Machine-learning estimates, not calculations

A Li–P defect pair (Li_i–P_O) in monoclinic O2Zr was studied in surrogate DFT-HSE06 (remark: shallow levels aren't counted), where its transition level above valence band (0/-2) equals 5.19 eV.